Q: What does ML-r²SCAN give for a dilute Ta solute in Au [Fm-3m]?
A: The heat of solution from its element is 0.41 eV.